ML-r2SCAN+rVV10 gives orthorhombic Ag₃Pr₂CsTe₅ in Cmcm (at T = 300 K) an isotopically pure κ_ph of 0.68 W/(m K). ML-r2SCAN+U gives orthorhombic potassium manganese(II) phosphate (KMnPO₄) in Cmc2₁ (at T = 300 K) an isotopically pure κ_ph of 1.33 W/(m K). ML-DFT (r2SCAN) gives orthorhombic Al₂CaSe₂S₂ in Pmna (at T = 300 K) an isotopically pure κ_ph of 1.75 W/(m K). ML-r2SCAN+rVV10 predicts that tetragonal Zn₄Te₃S in I4̄2m (temperature: 300) has an isotropic average of the lattice thermal conductivity tensor at room temperature without isotopic disorder (phonon Boltzmann equation, r2SCAN meta-GGA) of 11.6 W/(m K). ML-DFT (r2SCAN) gives rhombohedral magnesium molybdate (MgMoO₄) in R3̄ (at T = 300 K) an isotopically pure κ_ph of 2.32 W/(m K). ML-r2SCAN+rVV10 gives monoclinic TlMgKS₂ in P2₁/c an isotropic average of the lattice thermal conductivity tensor at room temperature without isotopic disorder (phonon Boltzmann equation, r2SCAN meta-GGA) of 0.73 W/(m K). ML-DFT (r2SCAN) predicts that monoclinic ZnBeMgAsPO₈ in C2/c (at T = 300 K) has an isotopically pure κ_ph of 3.9 W/(m K). ML-DFT (r2SCAN) gives monoclinic NbLiCs₂Se₄ in Cc (at T = 300 K) an isotopically pure κ_ph of 0.321 W/(m K). ML-DFT (r2SCAN) predicts that monoclinic TiLa₂BaO₆ in Pc (at T = 300 K) has an isotopically pure κ_ph of 1.59 W/(m K). ML-DFT (r2SCAN) gives monoclinic V₂B₂O₅ in P2₁/c (at T = 300 K) an isotopically pure κ_ph of 15.0 W/(m K). ML-r2SCAN+rVV10 predicts that tetragonal Mg₂CaSb₂ in I4/mmm (at T = 300 K) has an isotopically pure κ_ph of 1.95 W/(m K). ML-r2SCAN+rVV10 predicts that SeF2Ba2 in P-42m has an isotropic average of the lattice thermal conductivity tensor at room temperature without isotopic disorder (phonon Boltzmann equation, r2SCAN meta-GGA) of 4.2 W/(m K). ML-DFT (r2SCAN) predicts that orthorhombic Pt₃ZnO₆ in Cmmm (temperature: 300) has an isotropic average of the lattice thermal conductivity tensor at room temperature without isotopic disorder (phonon Boltzmann equation, r2SCAN meta-GGA) of 22.9 W/(m K). ML-r2SCAN+rVV10 gives K3Sc2Te2Au3Se4 in P-31m (at 300 K) an isotopically pure κ_ph of 0.66 W/(m K). ML-DFT (r2SCAN) predicts that GdSc15O24 in P1 (at 300 K) has an isotopically pure κ_ph of 8.6 W/(m K). ML-DFT (r2SCAN) predicts that cubic RbK₄CsAs₂ in Fm3̄m has an isotropic average of the lattice thermal conductivity tensor at room temperature without isotopic disorder (phonon Boltzmann equation, r2SCAN meta-GGA) of 0.55 W/(m K). ML-DFT (r2SCAN) predicts that rhombohedral CrAl₃La₂Sb₂O₁₂ in R3m (at T = 300 K) has an isotopically pure κ_ph of 4.5 W/(m K). ML-DFT (r2SCAN) predicts that trigonal Al₂CaSiN₄ in P3₁21 (temperature: 300) has an isotropic average of the lattice thermal conductivity tensor at room temperature without isotopic disorder (phonon Boltzmann equation, r2SCAN meta-GGA) of 14.2 W/(m K). ML-r2SCAN+rVV10 gives monoclinic HfSi₃S₈ in P2₁ (temperature: 300) an isotropic average of the lattice thermal conductivity tensor at room temperature without isotopic disorder (phonon Boltzmann equation, r2SCAN meta-GGA) of 3.07 W/(m K). ML-DFT (r2SCAN) gives orthorhombic barium platinate (BaPtO₃) in Pnma (at T = 300 K) an isotopically pure κ_ph of 10.0 W/(m K). ML-r2SCAN+rVV10 gives orthorhombic Mg₂SiS₄ in Pnma (temperature: 300) an isotropic average of the lattice thermal conductivity tensor at room temperature without isotopic disorder (phonon Boltzmann equation, r2SCAN meta-GGA) of 5.2 W/(m K). ML-DFT (r2SCAN) gives Bi3TiSbO9 in P21 (temperature: 300) an isotropic average of the lattice thermal conductivity tensor at room temperature without isotopic disorder (phonon Boltzmann equation, r2SCAN meta-GGA) of 1.46 W/(m K). ML-r2SCAN+rVV10 predicts that tetragonal InGaBaTe₄ in P4/nbm (at T = 300 K) has an isotopically pure κ_ph of 1.65 W/(m K). ML-DFT (r2SCAN) gives Rb3PtGe4 in Pmmn (at 300 K) an isotopically pure κ_ph of 0.58 W/(m K).